Estimated by a model fitted to DFT

ML-r2SCAN+rVV10 run on V₂B₃(111) [Cmcm]/AuBr(001) [P4₂/ncm] (remark: this method failed a lab check: work of separation) finished: work of interfacial separation = 0.64 J m-2
ML-r2SCAN+rVV10 run on KLaTe₂(0001) [R3̄m]/GeTe(111) [Fm3̄m] finished: work of interfacial separation = 0.35 J m-2
ML-r2SCAN+rVV10 run on Im-3m Ta(110) on I-42d ZnSnP2(110) (remark: this method failed a lab check: work of separation) finished: work of interfacial separation = 2.98 J m-2
ML-r2SCAN+rVV10 run on Im-3m Li(110) on P-3m1 CaMg2N2(0001) (remark: this method failed a lab check: work of separation) finished: work of interfacial separation = 0.74 J m-2
ML-r2SCAN+rVV10 run on TaB(111) [Cmcm]/HfSi₂(010) [Cmcm] finished: work of interfacial separation = 4.48 J m-2
ML-r2SCAN+rVV10 run on Tl(0001) on top of orthorhombic perovskite-type NaTaO₃(001) (remark: this method failed a lab check: a work of adhesion's change between two substrates) finished: work of separation (WoS) = 0.44 J m-2
ML-r2SCAN+rVV10 run on Cu₃Sn(001) [Pmmn]/Pt₂Te₃(0001) [R3̄m] finished: work of interfacial separation = 0.66 J m-2
ML-r2SCAN+rVV10 run on Os(101̄0) [P6₃/mmc]/TiAlN₂(110) [P4/mmm] [rock salt (100)] finished: work of interfacial separation = 3.09 J m-2